Output of a DFT surrogate for real and hypothetical materials (not first-principles results).

crystal, space group, case, functional, remark, result
Nd2O2S(0001) [P-3m1] grown on WSe2(0001) [P6_3/mmc], -, -, ML-r2SCAN+rVV10 with HSE06 band edges, 4f levels left out, Ev(Nd2O2S) - Ev(WSe2) -0.7 eV
PbS(100) [Fm-3m] grown on Si2N2O(110) [Cmc2_1], -, -, ML-r2SCAN+rVV10 with HSE06 band edges, -, Ev(PbS) - Ev(Si2N2O) 2.0 eV
"SrMg2Sb2(10-11) [P-3m1]/La2TiO5(001) [Pnma] interface, lattice match 2", -, -, ML-r2SCAN+rVV10, this method failed a lab check, W_sep 1.0 J/m2
Cl2(Te2O5)(TeO3)2, C2/c, lithium at an interstitial site, ML-HSE06, further charges may be stable, ε(+/0) − Ev 2.9 eV
Na3GaO3, P2_1/c, -, ML-r2SCAN, -, estimated band gap 3.2 eV
amorphous Zr43Al41Ti16 oxide, -, -, ML-r2SCAN+rVV10, a learned potential made the glass, density (d) 4.4 g/cm3
Y2Au on diamond(110), -, -, ML-r2SCAN, -, specific interfacial energy 3.3 J/m2
amorphous Si95Fe5 oxynitride with 18% N, -, -, ML-r2SCAN+rVV10, a learned potential made the glass, Young modulus 95 GPa
WSe2(0001) [P6_3/mmc] grown on ZnSe(111)A [F-43m], -, -, ML-r2SCAN+rVV10 with HSE06 band edges, -, Ev(WSe2) - Ev(ZnSe) 0.0 eV
Ag(001) in contact with Mo-ended Mo2B(001) (CuAl2 structure), -, -, ML-r2SCAN+rVV10, this method failed a lab check, W_sep 3.0 J/m2
SrAcIn2, Fm-3m, -, ML-r2SCAN, -, G-modulus 19 GPa
Li2Ni2H5, P4/mmm, -, ML-r2SCAN, -, G-modulus 55 GPa
Li3Cr(PO4)2, C2/m, -, ML-r2SCAN+U, -, conduction-band effective mass 10 mₑ
Cu2ZnGeS4, I-42m, "magnesium incorporated on the copper sublattice, at the allowed chemical potentials that minimize its formation energy", ML-r2SCAN with HSE06 band edges, further charges may be stable, E_form (EF at midgap) 0.8 eV
two-layer NaW2O2I6, -, -, ML-r2SCAN+rVV10, this method failed a lab check, work of separation W_sep 0.25 J/m2
K3BAs2, C2/c, beryllium incorporated on the boron sublattice, ML-HSE06, further charges may be stable, ε(+/0) − Ev 0.1 eV
Sr2Pd(AsO4)2, Pmn21, "(110) surface, from the bulk band edges", ML-r2SCAN, -, ionization energy 5.8 eV
HfSn2Au2O8, Pmma, -, ML-r2SCAN, -, electronic part of the relative permittivity (εel) 5.9
MgZnO (Mg content 31.25%)–Mg0.1875Cd0.0625Zn0.75O heterointerface on a (10−10) ZnO substrate, -, -, ML-HSE06 with spin–orbit coupling, this method failed a lab check, Ev(Mg0.3125Zn0.6875O) - Ev(Mg0.1875Cd0.0625Zn0.75O) -0.1 eV
CaCd2Te3, Cc, T = 300 K, ML-r2SCAN+rVV10, -, lattice thermal conductivity without isotope scattering 0.9 W/mK
Cd15Te4Se11, P3m1, (10-10) slab, ML-r2SCAN, -, ionization energy 5.6 eV
Na2LiBi, P63/mmc, "neutral Na vacancy, Na-rich", ML-r2SCAN, -, formation energy E_f 1.2 eV
LiCa2IO6, P-4m2, -, ML-HSE06, -, estimated band gap 4.7 eV
Sr2ZnS2F2, P-4m2, -, ML-r2SCAN, -, bulk elastic modulus 65 GPa